Crystal; Symmetry; Method; Result
Na3Li3As2; R-3m; ML-r2SCAN+rVV10; m_h* along c 4 m_0
I₃MoO₁₂RbTl₂; C2/c; ML-DFT (r2SCAN); estimated min. direct gap (incl. SOC) 2.7 eV